Surrogate-model predictions for materials that may not exist (not simulated directly):

orthorhombic Sr6Ni5 (Immm) / ML-r2SCAN / plasma energy 2.1 eV
hexagonal ErPdAl / ML-r2SCAN / plasma energy 4.2 eV
Ba5ZrAg4 (P4/mmm) / ML-r2SCAN / plasma energy 2.9 eV
tetragonal Ba2Ca2Ni3As4Pd11 (P4/mmm) / ML-r2SCAN / plasma energy 2.9 eV